# A fitted model's guesses for materials that may not exist

ML-r²SCAN predicts that Ge2 Y1 Zn2 (I4/mmm) has an ε2 at 1.5 eV excluding the intraband (Drude) term of 27.

ML-r²SCAN gives Cu2 Ir1 Sn4 (R-3m) an ε2 at 1.5 eV excluding the intraband (Drude) term of 22.

ML-r²SCAN predicts that La1 Ni2 O2 Y3 (Pmm2) has an ε2 at 1.5 eV excluding the intraband (Drude) term of 15.

ML-r²SCAN gives Al3 Cu1 Hf2 In2 (P3m1) an ε2 at 1.5 eV excluding the intraband (Drude) term of 24.

ML-r²SCAN+rVV10 gives La3 N1 Sb1 (P4/mbm) an ε2 at 1.5 eV excluding the intraband (Drude) term of 9.

ML-r²SCAN predicts that La2 Sc1 Si2 (P4/mbm) has an ε2 at 1.5 eV excluding the intraband (Drude) term of 20.

ML-r²SCAN predicts that Au15 Sr12 Zn9 Zr4 (Pmm2) has an ε2 at 1.5 eV excluding the intraband (Drude) term of 19.

ML-r²SCAN gives Bi1 Ga3 Pd9 Zr3 (P-62c) an ε2 at 1.5 eV excluding the intraband (Drude) term of 22.

ML-r²SCAN gives La6SnPt (I4/mmm) an ε2 at 1.5 eV excluding the intraband (Drude) term of 33.

ML-r²SCAN predicts that Fe1 Rh1 Te1 (P21/m) has an ε2 at 1.5 eV excluding the intraband (Drude) term of 23.

ML-r²SCAN gives Sr3Pd2Ag (P4/mmm) an ε2 at 1.5 eV excluding the intraband (Drude) term of 23.

ML-r²SCAN gives Bi1 Ti8 (I4/mmm) an ε2 at 1.5 eV excluding the intraband (Drude) term of 27.

ML-r²SCAN gives HfMgIn2Pt (R3m) an ε2 at 1.5 eV excluding the intraband (Drude) term of 26.

ML-r²SCAN gives Ru3 Si1 Zr2 (P63/mmc) an ε2 at 1.5 eV excluding the intraband (Drude) term of 38.

ML-r²SCAN gives Ga1 Si2 Y2 (P4/mbm) an ε2 at 1.5 eV excluding the intraband (Drude) term of 26.

ML-r²SCAN predicts that Li1 Ni1 Sn4 (Cmm2) has an ε2 at 1.5 eV excluding the intraband (Drude) term of 40.